Estimates for ideal, clean interfaces

With ML-r²SCAN+rVV10, we obtain for RuO2(100) (P42/mnm)/RbNdO2(10-14) (R-3m) (remark: this method failed a lab check: work of separation) a W_sep of 1.26 J m⁻².
With ML-r²SCAN+rVV10, we obtain for Rb2HgO2(101) (I4/mmm)/SrCaGe(001) (Pnma) a W_sep of 0.83 J m⁻².
Calculations on YSe(100) (Fm-3m)/CuInS2(110) (I-42d) with ML-r²SCAN+rVV10 (remark: this method failed a lab check: work of separation) yield a W_sep of 1.24 J m⁻².
Calculations on Ir(110) (Fm-3m)/W2B(211) (I4/mcm) with ML-r²SCAN+rVV10 yield a W_sep of 6.09 J m⁻².
With ML-r²SCAN+rVV10, we obtain for the interface between Hf(0001) and Hf-terminated orthorhombic perovskite-structured SrHfO3(101) (remark: this method failed a lab check: a work of adhesion's change between two substrates) a W_sep of 1.98 J m⁻².
Calculations on ThN(100) (Fm-3m)/TiRu(111) (Pm-3m) with ML-r²SCAN+rVV10 yield a W_sep of 3.28 J m⁻².
With ML-r²SCAN+rVV10, we obtain for ZrSiSe(001) (P4/nmm)/BaSnO3(100) (Pm-3m) (remark: this method failed a lab check: work of separation) a W_sep of 0.43 J m⁻².
With ML-r²SCAN+rVV10, we obtain for MnBi(10-10) (P63/mmc)/ScNi2(111) (Fd-3m) a W_sep of 2.48 J m⁻².
With ML-r²SCAN+rVV10, we obtain for YB2(11-20) (P6/mmm)/LaGaO3(100) (Pnma) (remark: this method failed a lab check: work of separation) a W_sep of 3.02 J m⁻².
With ML-r²SCAN+rVV10, we obtain for Fe(110) (Im-3m)/Sc3InN(110) (Pm-3m) a W_sep of 2.54 J m⁻².
With ML-r²SCAN+rVV10, we obtain for TaN(10-10) (P-6m2)/V2C(110) (Pbcn) a W_sep of 3.64 J m⁻².
Calculations on Fm-3m K2SiF6(110) on Fm-3m NaCl(110) with ML-r²SCAN+rVV10 yield a W_sep of 0.43 J m⁻².
Calculations on P63/mmc Zr3Al3C5(0001) on P213 PtAl(111) with ML-r²SCAN+rVV10 yield a W_sep of 3.28 J m⁻².
With ML-r²SCAN+rVV10, we obtain for NbRh3(100) (Pm-3m)/ZnAl2Se4(100) (I-4) (remark: this method failed a lab check: work of separation) a W_sep of 2.24 J m⁻².
With ML-r²SCAN+rVV10, we obtain for FePt(100) (P4/mmm)/TiAl(110) (P4/mmm) a W_sep of 4.71 J m⁻².
With ML-r²SCAN+rVV10, we obtain for LuRh2(111) (Fd-3m)/Ag(111) (Fm-3m) a W_sep of 2.73 J m⁻².
With ML-r²SCAN+rVV10, we obtain for TiSe(10-10) (P63/mmc)/CuBSe2(101) (I-42d) (remark: this method failed a lab check: work of separation) a W_sep of 0.51 J m⁻².
With ML-r²SCAN+rVV10, we obtain for R-3 SbI3(01-12) on P-3m1 BaMg2Sb2(0001) a W_sep of 0.53 J m⁻².
With ML-r²SCAN+rVV10, we obtain for Ti2InN(0001) (P63/mmc)/La2O2S(01-11) (P-3m1) (remark: this method failed a lab check: work of separation) a W_sep of 1.92 J m⁻².
With ML-r²SCAN+rVV10, we obtain for WC(10-10) (P-6m2)/Ag2O(110) (Pn-3m) (remark: this method failed a lab check: work of separation) a W_sep of 1.48 J m⁻².
With ML-r²SCAN+rVV10, we obtain for Co(100) (Fm-3m)/ThNi2(10-10) (P6/mmm) a W_sep of 4.55 J m⁻².
With ML-r²SCAN+rVV10, we obtain for BaCeO3(001) (Pnma)/AlSb(110) (F-43m) a W_sep of 1.61 J m⁻².
With ML-r²SCAN+rVV10, we obtain for the interface between RuAl(110) and Fe2P-structured Pd2Si(0001) (remark: this method has passed no lab check, and failed one on pairs that react) a W_sep of 3.55 J m⁻².
Calculations on Pbcn AlTaO4(010) on R-3m KErTe2(10-14) with ML-r²SCAN+rVV10 yield a W_sep of 0.95 J m⁻².
Calculations on the interface between Y(0001) and CrB-structured YSi(010) with ML-r²SCAN+rVV10 (remark: this method has passed no lab check, and failed one on pairs that react) yield a W_sep of 1.87 J m⁻².
Calculations on Pm-3m ErMg(110) on P6422 TaSi2(10-10) with ML-r²SCAN+rVV10 yield a W_sep of 3.15 J m⁻².
Calculations on TaSb2(001) (C2/m)/Ti3Al(0001) (P63/mmc) with ML-r²SCAN+rVV10 yield a W_sep of 3.57 J m⁻².
With ML-r²SCAN+rVV10, we obtain for TaNi2(110) (I4/mmm)/Ag5SbS4(010) (Cmc21) (remark: this method failed a lab check: work of separation) a W_sep of 2.48 J m⁻².
With ML-r²SCAN+rVV10, we obtain for Ba2TiO4(001) (P21/c)/AlGaN2(010) (Pmc21) [wurtzite (10-10)] a W_sep of 1.06 J m⁻².
Calculations on Mo(100) (Im-3m)/Pt3Ge(112) (I4/mcm) with ML-r²SCAN+rVV10 yield a W_sep of 4.67 J m⁻².
With ML-r²SCAN+rVV10, we obtain for W5Si3(100) (I4/mcm)/TmIn3(110) (Pm-3m) a W_sep of 2.48 J m⁻².
Calculations on Fm-3m Pb(111) on Im-3m W(111) with ML-r²SCAN+rVV10 yield a W_sep of 2.71 J m⁻².